{"formula": "Ba2BiTaS6", "sg": "C2/m, no. 12", "xc": "ML-HSEsol", "high-frequency dielectric constant ε∞": 9.3}
{"formula": "CoCdO2", "sg": "C2/m, no. 12", "xc": "ML-HSE06 hybrid DFT", "high-frequency dielectric constant ε∞": 5.08}
{"formula": "BaCa3Mn4S12", "sg": "P1, no. 1", "xc": "ML-r2SCAN+U and PBEsol+U", "high-frequency dielectric constant ε∞": 14.0}
{"formula": "FeLaO4·H2O", "sg": "P-1, no. 2", "xc": "ML-r2SCAN+U and HSE06", "high-frequency dielectric constant ε∞": 3.88}
{"formula": "Ba2CaLa3V11O35", "sg": "P-1", "xc": "ML-HSE06 hybrid DFT", "high-frequency dielectric constant ε∞": 3.59}
{"formula": "FrH", "sg": "P6_3/mmc, no. 194", "xc": "ML-r2SCAN meta-GGA", "high-frequency dielectric constant ε∞ (r2SCAN)": 3.21}
{"formula": "MgZnSe2", "sg": "I-42d", "xc": "ML-HSE06 hybrid DFT", "high-frequency dielectric constant ε∞": 5.04}
{"formula": "Bi15Sc16WO48", "sg": "R3, no. 146", "xc": "ML-HSE06 hybrid DFT", "high-frequency dielectric constant ε∞": 5.07}